A fitted model's guesses for known or invented materials

With ML-r2SCAN, we obtain for amorphous Ge29As31Se40 (remark: a learned potential made the glass) a static relative permittivity εr of 13.

With ML-r2SCAN+rVV10, we obtain for amorphous Fe54Al28Y9Ta9 oxynitride with 24% N (remark: a learned potential made the glass) a ΔEf of -2.2 eV per atom.

With ML-r2SCAN+rVV10, we obtain for the cubic FeNi3(100)/rhombohedral ZnCO3(10-14) interface (remark: this method failed a lab check) an interface separation energy of 1.1 J/m^2.

Calculations on H13C16Br2NF2 [#38] with ML-r2SCAN+rVV10 yield a predicted band gap Eg of 3.1 eV.

Calculations on an As-for-S substitution in Al4(P2S6)3 [#5] with ML-HSE06 (remark: further charges may be stable) yield an E(+1/0) - E_VBM of 1.1 eV.

Calculations on the (101) intermetallic NiZr5Ga2 surface [#139] with ML-r2SCAN yield a surface energy per unit area of 1.7 J/m^2.

Calculations on a (100) slab of LuCu3O3 (lutetium copper oxide) [#204] with ML-r2SCAN+U yield a valence band maximum below the vacuum level of 4.6 eV.

Calculations on Lu3O3(BO3) [#36] with ML-r2SCAN yield a ΔEf of -3.6 eV per atom.

With ML-r2SCAN+rVV10, we obtain for C28H46Na2N4 [#2] a hole eff. mass of 10 m_e.

With ML-r2SCAN, we obtain for AgLu deposited on a-Al2O3 (remark: a learned potential made the glass; this method failed a lab check) an effective metal work function of 3.4 eV.

Calculations on the Mo/N-terminated diamond(001) interface with ML-r2SCAN yield an interfacial energy σ of 2.9 J/m^2.

Calculations on a C-for-N substitution in disilicon dinitride oxide (Si2ON2) [#36] (under the most favorable growth conditions for the defect) with ML-r2SCAN with HSE06 band edges (remark: further charges may be stable) yield a defect formation energy at mid-gap of 1.4 eV.

With ML-r2SCAN with HSE06 band edges, we obtain for a vanadium-for-Mn substitution in BaMnTaN3 (barium manganese tantalum nitride) [#33] (remark: further charges may be stable) an E(+1/0) - E_VBM of 2.1 eV.

With ML-r2SCAN, we obtain for the (110) intermetallic Rh2In3 surface [#139] an electron work function of 4.5 eV.

With ML-r2SCAN and r2SCAN+rVV10, we obtain for RbTe (rubidium telluride) [#194] an ε(0) of 6.5.

Calculations on a-As42Ge18Se40 with ML-r2SCAN (remark: a learned potential made the glass) yield a static relative permittivity εr of 12.